compound  space group  functional  remark  estimated least direct gap with spin-orbit coupling [eV]
Bi3DyS6  P2_1/m  ML-HSE06  4f levels left out  1.35
Zr2Pd2GaBi  I-42d  ML-HSE06  -  0.65
VNa3SeO3  R3m  ML-HSE06  -  4.02
SrPbCdO2Cl2  P-3m1  ML-r2SCAN  -  3.28
ordered TlI0.25Br0.75  Cmmm  ML-HSE06  -  2.14
Ga2Al4Ba3Po12  P-1  ML-r2SCAN+rVV10  -  0.61
Bi2YNa3Te6  C2/m  ML-r2SCAN+rVV10  -  1.31
BaC2  C2/c  ML-GW (G₀W₀@r2SCAN)  -  4.57
HgLiBr3  Pnma  ML-HSE06  -  3.23
ordered Ge0.5Si0.5As  P2/m  ML-HSE06  -  1.29
ordered Cs0.5Na0.5AgI2  P2/m  ML-r2SCAN+rVV10  -  2.58
Cs2NaTiTe3AuS2  C2  ML-HSE06  -  1.48
Mg2O3  R-3c  ML-HSE06  -  5.68
ScK3Br6  P-31c  ML-HSE06  -  4.76
K2BaO3  P63/mcm  ML-HSE06  -  3.76
Bi2InTlBa4O12  C2/m  ML-r2SCAN  -  0.29
Au3YSm2Sb4  I-42d  ML-HSE06  4f levels left out  0.84
In2CuAsTe2  Imm2  ML-HSE06  -  0.41
MgCeAsN  P4/nmm  ML-HSE06  -  0.87
KH2F3  C2/c  ML-r2SCAN  -  8.05
AgYCaTeO2  Cmcm  ML-HSE06  -  1.72
SnBa3F8  R-3m  ML-r2SCAN+rVV10  -  4.63
PbCaRb2Sb2  Ibam  ML-r2SCAN+rVV10  -  0.63
Rb7BaLu2B15O30  R32  ML-HSE06  -  5.94